Mg3BN in P-3m1, Vac_N[0], nitrogen-rich environment | ML-DFT (r2SCAN) | ΔEf 3.72 eV
TlAl2N2 in P3m1, (10-10) face | ML-DFT (r2SCAN) | r2SCAN-calculated adsorption energy E_ads for CO -1.21 eV
Cu2MgO4 in Pca21, (100) surface, from the bulk band edges | ML-hybrid DFT (HSE06) | valence band maximum below the vacuum level 7.86 eV
Sr5Mg3FeO6 in P-42m | ML-DFT (r2SCAN) | predicted electronic band gap 0.00 eV
Cr2NiGa in P4/mmm | ML-DFT (r2SCAN) | predicted electronic band gap 0.00 eV
GdPt3B in P4mm | ML-DFT (r2SCAN) (remark: without LO-TO splitting) | highest-frequency Γ mode without LO–TO splitting 598 cm^-1
SrLaBiTc in P4/mmm | ML-r2SCAN+rVV10 | modulus of rigidity (G) 28.5 GPa
CaSnO3 in Imma, O migration by the vacancy mechanism, charge: -2, path: the easiest | ML-r2SCAN on a learned potential's paths | migration barrier Em 0.63 eV
Rb2CdZn4As4 in Cmcm, (100) surface | ML-DFT (r2SCAN) | surface energy per unit area 0.43 J/m²
zinc-blende BN(110)/CdTe(111)B junction, lattice match 2 | ML-r2SCAN+rVV10 with HSE06 band edges | valence-band edge of BN above that of CdTe -2.72 eV
ScInS3 in Cmc21, Ca on Sc's site, in the growth that favours it most | ML-r2SCAN+rVV10 with HSE06 band edges (remark: further charges may be stable) | defect formation energy E^f for a mid-gap Fermi level 0.43 eV
Zn2PdTeO6 in P2/c | ML-r2SCAN+U | hole effective mass 4.0 m_e
KAlF4(001)/Cu2CdSnTe4(001) junction | ML-r2SCAN+rVV10 with HSE06 band edges | valence-band edge of KAlF4 above that of Cu2CdSnTe4 -3.63 eV
Pd9WSn2 in C2/m | ML-DFT (r2SCAN) | formation energy from the elements -0.30 eV/atom
InGa3N4(010) [wurtzite (11-20)]/Ga2AsP(001) [zincblende (100)] | ML-r2SCAN+rVV10 (remark: this method failed a lab check) | work of separation 1.73 J/m²
interface of In0.25Ga0.75Sb with AlAs0.3125Sb0.6875 on GaAs0.8125Sb0.1875(110) | ML-HSE06 + SOC (remark: this method failed a lab check) | conduction-band edge of AlAs0.3125Sb0.6875 above that of In0.25Ga0.75Sb 0.10 eV